Estimated by a model fitted to DFT

formula; method; remark; result
CoGa3 (001)/LaRh (010) stack; ML-estimated r2SCAN+rVV10; -; ideal work of separation (W_sep) 2.2 J m⁻²
ZrPtGe (100)/Bi2S3 (100) stack; ML-estimated r2SCAN+rVV10; this method failed a lab check: work of separation; ideal work of separation (W_sep) 2.6 J m⁻²
F-43m CdSe(110) on P63mc GaN(10-10); ML-estimated r2SCAN+rVV10; -; ideal work of separation (W_sep) 0.7 J m⁻²
V3B4 (110)/Si (100) stack; ML-estimated r2SCAN+rVV10; this method failed a lab check: work of separation; ideal work of separation (W_sep) 2.7 J m⁻²
SrGd2O4 (001)/SnF3 (110) stack; ML-estimated r2SCAN+rVV10; -; ideal work of separation (W_sep) 1.2 J m⁻²
P6/mmm NbB2(11-20) on Pm-3m SmRh(100); ML-estimated r2SCAN+rVV10; -; ideal work of separation (W_sep) 4.3 J m⁻²
I41md NbAs(001) on P63/mmc ZrNi3(10-10); ML-estimated r2SCAN+rVV10; -; ideal work of separation (W_sep) 4.8 J m⁻²
P63/mmc WB2(10-12) on P6/mmm AlB2(0001); ML-estimated r2SCAN+rVV10; -; ideal work of separation (W_sep) 3.3 J m⁻²
NaMgAs (101)/CaSe (100) stack; ML-estimated r2SCAN+rVV10; -; ideal work of separation (W_sep) 0.9 J m⁻²
P6/mmm NbB2(0001) on Cmce CoGe2(110); ML-estimated r2SCAN+rVV10; -; ideal work of separation (W_sep) 4.3 J m⁻²
CoSi2 (111)/NiSb (0001) stack; ML-estimated r2SCAN+rVV10; -; ideal work of separation (W_sep) 4.1 J m⁻²
TiC (100)/TeO2 (101) stack; ML-estimated r2SCAN+rVV10; this method failed a lab check: work of separation; ideal work of separation (W_sep) 1 J m⁻²
rhombohedral LaAlO3 (10-14)/Cs2SnCl6 (110) stack; ML-estimated r2SCAN+rVV10; -; ideal work of separation (W_sep) 0.3 J m⁻²
Be (10-11)/Ti2GaN (10-10) stack; ML-estimated r2SCAN+rVV10; -; ideal work of separation (W_sep) 1.9 J m⁻²
P63/mmc Zr(10-10) on Pm-3m HoHg(100); ML-estimated r2SCAN+rVV10; -; ideal work of separation (W_sep) 2.8 J m⁻²
K2Se3 (010)/SmSF (001) stack; ML-estimated r2SCAN+rVV10; -; ideal work of separation (W_sep) 0.5 J m⁻²
Pm-3m SrHg(100) on Fm-3m Ir(110); ML-estimated r2SCAN+rVV10; -; ideal work of separation (W_sep) 3.3 J m⁻²
V (110)/CuInSe2 (101) stack; ML-estimated r2SCAN+rVV10; this method failed a lab check: work of separation; ideal work of separation (W_sep) 2.7 J m⁻²
Im-3m Fe(110) on Fm-3m Rb2TeCl6(110); ML-estimated r2SCAN+rVV10; this method failed a lab check: work of separation; ideal work of separation (W_sep) 1.5 J m⁻²
NiSi (111) (MnP structure)–CuPd (110) interface; ML-estimated r2SCAN+rVV10; this method has passed no lab check, and failed one on pairs that react; separation work 3.5 J m⁻²
TaO2 (100)/HgIn (11-20) stack; ML-estimated r2SCAN+rVV10; -; ideal work of separation (W_sep) 0.5 J m⁻²
CoSi (100)/Ta5B6 (010) stack; ML-estimated r2SCAN+rVV10; -; ideal work of separation (W_sep) 4.1 J m⁻²
Gd2BiO2 (101)/InS (010) stack; ML-estimated r2SCAN+rVV10; this method failed a lab check: work of separation; ideal work of separation (W_sep) 1.5 J m⁻²
Cu2GeTe3 (010)/In (110) stack; ML-estimated r2SCAN+rVV10; -; ideal work of separation (W_sep) 0.7 J m⁻²
Pmmn Cu3Al(001) on Pm-3m KZnF3(100); ML-estimated r2SCAN+rVV10; this method failed a lab check: work of separation; ideal work of separation (W_sep) 1 J m⁻²
WC (10-10)/YN (100) stack; ML-estimated r2SCAN+rVV10; this method failed a lab check: work of separation; ideal work of separation (W_sep) 1.5 J m⁻²
Y3Ge4 (001)/AlP (110) stack; ML-estimated r2SCAN+rVV10; this method failed a lab check: work of separation; ideal work of separation (W_sep) 1.8 J m⁻²
Cu3Ge (100)/Mo2N (101) stack; ML-estimated r2SCAN+rVV10; -; ideal work of separation (W_sep) 3.8 J m⁻²
Pd (111)/Hf (10-11) stack; ML-estimated r2SCAN+rVV10; -; ideal work of separation (W_sep) 5.3 J m⁻²
Nb2B3 (010)/Cr3Si (100) stack; ML-estimated r2SCAN+rVV10; -; ideal work of separation (W_sep) 5.5 J m⁻²
Pm-3m FeNi3(111) on Fm-3m Li2Se(111); ML-estimated r2SCAN+rVV10; this method failed a lab check: work of separation; ideal work of separation (W_sep) 0.8 J m⁻²
CuAu3 (111)/Ni3S2 (10-11) stack; ML-estimated r2SCAN+rVV10; -; ideal work of separation (W_sep) 1.4 J m⁻²